{"compound": "NbCr2/Si (001) metal-semiconductor junction, with segregated Bi", "method": "ML-r²SCAN with HSE06 band edges", "remark": "this method failed a lab check", "n-type Schottky barrier height [eV]": 0.42}
{"compound": "YGe/ZnS (001) metal-semiconductor junction", "method": "ML-r²SCAN with HSE06 band edges", "remark": "this method failed a lab check", "n-type Schottky barrier height [eV]": 0.86}
{"compound": "AuIn2/Si (001) metal-semiconductor junction", "method": "ML-r²SCAN with HSE06 band edges", "remark": "this method failed a lab check", "n-type Schottky barrier height [eV]": 0.67}
{"compound": "Hf2Ni/InAlP2 (001) metal-semiconductor junction", "method": "ML-r²SCAN with HSE06 band edges", "remark": "this method failed a lab check", "n-type Schottky barrier height [eV]": 1.00}
{"compound": "ScPd2Ga on AlGaN2(10-10)", "method": "ML-r²SCAN with HSE06 band edges", "remark": "this method failed a lab check", "n-type Schottky barrier height [eV]": 1.70}
{"compound": "TiH2 on Ge(110)", "method": "ML-r²SCAN with HSE06 band edges", "remark": "this method failed a lab check", "n-type Schottky barrier height [eV]": 0.48}
{"compound": "RuO2/GaN (10-10) metal-semiconductor junction", "method": "ML-r²SCAN with HSE06 band edges", "remark": "this method failed a lab check", "n-type Schottky barrier height [eV]": 1.52}
{"compound": "Mo3Si/AlN (10-10) metal-semiconductor junction", "method": "ML-r²SCAN with HSE06 band edges", "remark": "this method failed a lab check", "n-type Schottky barrier height [eV]": 2.57}
{"compound": "HfRu/β-Ga2O3 (001) metal-semiconductor junction", "method": "ML-r²SCAN with HSE06 band edges", "remark": "this method failed a lab check", "n-type Schottky barrier height [eV]": -0.05}
{"compound": "TiFe/GaN (10-10) metal-semiconductor junction", "method": "ML-r²SCAN with HSE06 band edges", "remark": "this method failed a lab check", "n-type Schottky barrier height [eV]": 0.56}
{"compound": "PtSn4/α-Ga2O3 (0001) metal-semiconductor junction", "method": "ML-r²SCAN with HSE06 band edges", "remark": "this method failed a lab check", "n-type Schottky barrier height [eV]": 1.39}
{"compound": "Ni2B/AlGaN2 (10-10) metal-semiconductor junction", "method": "ML-r²SCAN with HSE06 band edges", "remark": "this method failed a lab check", "n-type Schottky barrier height [eV]": 1.79}
{"compound": "CaSn3/4H-SiC (0001) metal-semiconductor junction", "method": "ML-r²SCAN with HSE06 band edges", "remark": "this method failed a lab check", "n-type Schottky barrier height [eV]": 1.40}
{"compound": "RuO2/AlN (0001) metal-semiconductor junction", "method": "ML-r²SCAN with HSE06 band edges", "remark": "this method failed a lab check", "n-type Schottky barrier height [eV]": 3.88}
{"compound": "Ti3Ga/AlP (001) metal-semiconductor junction", "method": "ML-r²SCAN with HSE06 band edges", "remark": "this method failed a lab check", "n-type Schottky barrier height [eV]": 0.47}
{"compound": "TaGe2 on 6H-SiC(0001)", "method": "ML-r²SCAN with HSE06 band edges", "remark": "this method failed a lab check", "n-type Schottky barrier height [eV]": 1.12}